A fitted model's guesses (not first-principles results)

ScTi<sub>5</sub> in P-62m
functional: ML-r2SCAN
lowest bare plasma energy over all polarisations: 2.5 eV

Y<sub>4</sub>HfOs in P4/mmm
functional: ML-r2SCAN
lowest bare plasma energy over all polarisations: 1.9 eV

La<sub>5</sub>Pd<sub>4</sub>GaAl<sub>15</sub> in I4mm
functional: ML-r2SCAN
lowest bare plasma energy over all polarisations: 2.8 eV

NaAuGa<sub>3</sub> in I4mm
functional: ML-r2SCAN
lowest bare plasma energy over all polarisations: 5.7 eV